Machine-learning estimates, not calculations

When tetragonal niobium phosphide (001) on top of orthorhombic zinc silicon nitride (010) is calculated with estimated r2SCAN+rVV10 (remark: this method failed a lab check: work of separation), the work of separation is 3.2 J/m².
We ran estimated r2SCAN+rVV10 on cubic yttrium dodecaboride (110) on top of hexagonal titanium (0001) and found that its work of separation is 6.1 J/m².
When monoclinic hafnium triselenide (001) on top of tetragonal copper indium sulfide (110) is calculated with estimated r2SCAN+rVV10, the work of separation is 0.4 J/m².
When hexagonal magnesium diboride (10-10) on top of orthorhombic magnesium silicon nitride (010) is calculated with estimated r2SCAN+rVV10 (remark: this method failed a lab check: work of separation), the work of separation is 2.3 J/m².
We ran estimated r2SCAN+rVV10 on Fm-3m YB12(111) on Fm-3m YH2(110) and found that its work of separation is 2.6 J/m².
When cubic YbHg (110) on top of orthorhombic AlGaN2 (100) [wurtzite (11-20)] is calculated with estimated r2SCAN+rVV10 (remark: this method failed a lab check: work of separation), the work of separation is 1.6 J/m².
When Sn-terminated zirconium tin carbide (0001) with a nickel monoaluminide (110) overlayer is calculated with estimated r2SCAN+rVV10 (remark: this method has passed no lab check, and failed one on pairs that react), the work of separation is 2.3 J/m².
When hexagonal zirconium (0001) on top of cubic indium phosphide (111)A is calculated with estimated r2SCAN+rVV10 (remark: this method failed a lab check: work of separation), the work of separation is 3 J/m².
When orthorhombic strontium pyroniobate (010) on top of orthorhombic strontium hydride (100) is calculated with estimated r2SCAN+rVV10, the work of separation is 0.8 J/m².
We ran estimated r2SCAN+rVV10 on hexagonal thulium (10-10) on top of face-centered cubic platinum (110) and found that its work of separation is 5.6 J/m².
When tetragonal dicobalt boride (211) on top of cubic AuZn (100) is calculated with estimated r2SCAN+rVV10, the work of separation is 3.3 J/m².
When hexagonal niobium diboride (0001) on top of cubic SrHg (111) is calculated with estimated r2SCAN+rVV10, the work of separation is 2.4 J/m².
We ran estimated r2SCAN+rVV10 on Cmcm Pd3Te2(110) on Cmc21 MoP2(010) and found that its work of separation is 1.7 J/m².
We ran estimated r2SCAN+rVV10 on Pm-3m TiIr3(110) on Pm-3m MgAg(100) and found that its work of separation is 3.6 J/m².
When V-terminated SrVO3 (001) with a lead (111) overlayer is calculated with estimated r2SCAN+rVV10 (remark: this method has passed no lab check, and failed one on pairs that react), the work of separation is 0.7 J/m².
We ran estimated r2SCAN+rVV10 on cubic yttrium dihydride (111) on top of hexagonal beryllium oxide (11-20) (remark: this method failed a lab check: work of separation) and found that its work of separation is 0.9 J/m².
When hexagonal tungsten carbide (10-11) on top of orthorhombic ruthenium diboride (110) is calculated with estimated r2SCAN+rVV10, the work of separation is 4.9 J/m².
When orthorhombic titanium monosilicide (110) on top of tetragonal thulium oxyiodide (001) is calculated with estimated r2SCAN+rVV10 (remark: this method failed a lab check: work of separation), the work of separation is 0.4 J/m².
We ran estimated r2SCAN+rVV10 on C49 hafnium digermanide (001) on top of rhombohedral LiPb (10-11) and found that its work of separation is 1.3 J/m².
When cubic FeNi3 (111) on top of rhombohedral indium fluoride (01-12) is calculated with estimated r2SCAN+rVV10 (remark: this method failed a lab check: work of separation), the work of separation is 1 J/m².
When Fm-3m Pt(111) on R-3m Sb2Te2Se(0001) is calculated with estimated r2SCAN+rVV10 (remark: this method failed a lab check: work of separation), the work of separation is 1.4 J/m².
When cubic cobalt aluminide (100) on top of cubic tantalum nitride (100) is calculated with estimated r2SCAN+rVV10, the work of separation is 4.3 J/m².
When P63/mmc Nd(0001) on P-6m2 MoP(10-11) is calculated with estimated r2SCAN+rVV10, the work of separation is 3.3 J/m².
We ran estimated r2SCAN+rVV10 on β-Co (111) on top of tetragonal La2Pd2O5 (100) (remark: this method failed a lab check: work of separation) and found that its work of separation is 1.5 J/m².
We ran estimated r2SCAN+rVV10 on Immm Ti3B4(001) on I4/mmm Hf3Te2(001) and found that its work of separation is 1.4 J/m².
When δ-TaNi3 (100) on top of corundum-type chromia (0001) is calculated with estimated r2SCAN+rVV10 (remark: this method failed a lab check: work of separation), the work of separation is 2.7 J/m².
We ran estimated r2SCAN+rVV10 on hexagonal SrIn2P2 (10-10) on top of rhombohedral thallium bismuth sulfide (10-14) and found that its work of separation is 0.6 J/m².
We ran estimated r2SCAN+rVV10 on hexagonal dihafnium sulfide (0001) on top of B1 lithium fluoride (100) (remark: this method failed a lab check: work of separation) and found that its work of separation is 0.6 J/m².
We ran estimated r2SCAN+rVV10 on hexagonal holmium (10-10) on top of cubic niobium-tin (100) and found that its work of separation is 3.2 J/m².
We ran estimated r2SCAN+rVV10 on Pm-3m KMnF3(100) on Fm-3m NiO(100) and found that its work of separation is 2 J/m².
When cubic Laves phase YRh2 (110) on top of cubic Ba3SnO (110) is calculated with estimated r2SCAN+rVV10, the work of separation is 1.8 J/m².
When Ca-terminated calcium titanate (010) with an indium (101) overlayer is calculated with estimated r2SCAN+rVV10 (remark: this method failed a lab check: a work of adhesion's change between two substrates), the work of separation is 0.6 J/m².